Surrogate-model predictions

{"compound": "HfZrO4", "space_group": "Pc", "system": "Y on Zr's site next to interstitial Fe, an ordered alloy", "method": "ML-HSE06", "pair binding energy (Y_Zr(-1) + Fe_i(+1) → Y_Zr–Fe_i(0)) [eV]": 0.31}
{"compound": "β-Ga2O3", "system": "B_Ga-Li_Ga complex", "method": "surrogate HSE06", "binding energy of the +1 complex [eV]": 0.65}